Formula  Space group  Case  Method  Remark  Result
Bi<sub>2</sub>Te<sub>3</sub>(0001)/tetragonal HfO<sub>2</sub>(101) stack  -  -  ML-r2SCAN+rVV10  this method failed a lab check  interfacial work of separation 0.34 J m-2
glassy Zn<sub>13.1</sub>Sn<sub>11.5</sub>Al<sub>10.8</sub>W<sub>3.1</sub>O<sub>61.5</sub>  -  -  ML-r2SCAN+rVV10  a learned potential made the glass  density 5.58 g/cm³
(011)-oriented ScMnSbS<sub>5</sub> surface  Pbam, #55  -  ML-r2SCAN+U  -  VBM depth below vacuum 5.61 eV
glassy germanium-antimony-selenium (64 at.% Ge, 17 at.% Sb and 19 at.% Se)  -  -  ML-r2SCAN+rVV10  a learned potential made the glass  formation energy E<sub>f</sub> 0.08 eV atom⁻¹
HfEr<sub>2</sub>S<sub>5</sub>  Pnma, #62  Al-for-Hf substitution (Al<sub>Hf</sub>)  ML-HSE06  further charges may be stable; 4f levels left out  E(0/-) - E<sub>VBM</sub> 0.28 eV
ThRh  Cmcm  -  ML-PBEsol+SOC  -  electrical resistivity at 300 K 14.7 μΩ·cm
Mg<sub>3</sub>PN  P2<sub>1</sub>/m, #11  Sc-for-Mg substitution (Sc<sub>Mg</sub>)  ML-r2SCAN with HSE06 band edges  further charges may be stable  E(0/-) - E<sub>VBM</sub> 2.34 eV
MgSrNa  P3m1, #156  -  ML-r2SCAN, quasi-harmonic to first order  -  average linear CTE at room temperature (r2SCAN) 28.4 ppm/°C
MgLiRb<sub>3</sub>Cl<sub>6</sub>  R-3c, #167  -  ML-r2SCAN+rVV10  -  m<sub>e</sub>* 0.42 m_e
amorphous Mg51Si41Ge8 oxide  -  -  ML-r2SCAN+rVV10  a learned potential made the glass  density 2.98 g/cm³
BiMoTi  Cmcm, #63  -  ML-r2SCAN+rVV10  -  predicted band gap E<sub>g</sub> 0.00 eV
elemental terbium (Tb)  P6/mmm, #191  dilute Rh dopant  ML-r2SCAN  -  enthalpy of solution from the pure element -0.96 eV